Surrogate-model predictions

ML-estimated HSE gives migration of the scandium interstitial in SiO$_{2}$ in No. 154 (α-quartz, 3+ charge state) a migration barrier of 0.47 eV.

estimated HSE gives a complex of arsenic substituting for silicon and magnesium substituting for silicon in 4H-SiC in No. 186 a binding energy (positive if they attract) (As_Si(+1) + Mg_Si(0) → As_Si–Mg_Si(+1)) of 0.17 eV.

ML-r²SCAN gives diffusion of the Ti$_{\mathrm{Ge}}$-V$_{\mathrm{Ge}}$ complex in Ge in No. 227 (diamond-cubic, 1+ charge state) a migration barrier of 1.32 eV.

ML-estimated HSE gives a complex of calcium substituting for aluminum and tungsten substituting for lanthanum in rhombohedral LaAlO$_{3}$ (remark: shallow levels aren't counted) a transition level above valence band (0/-1) of 4.2 eV.

estimated HSE predicts that a complex of niobium substituting for hafnium and the beryllium interstitial in m-HfO$_{2}$ has a binding energy (positive if they attract) (Fermi level at the host's own trapped hole's level) of -0.3 eV.

ML-r²SCAN gives diffusion of the Al$_{\mathrm{Zr}}$-V$_{\mathrm{Zr}}$ complex in ZrO$_{2}$ in No. 14 (monoclinic, 5- charge state) a migration barrier of 2.57 eV.

estimated HSE predicts that La on Hf's site next to a vacancy of O in HfSiO4 in I41/amd (remark: shallow levels aren't counted) has a transition level above valence band (+2/+1) of 0 eV.

ML-predicted HSE predicts that a complex of silicon substituting for zinc and the chromium interstitial in zincblende ZnS in No. 216 has a binding energy (positive if they attract) (Si_Zn(0) + Cr_i(+1) → Si_Zn–Cr_i(+1)) of 1.22 eV.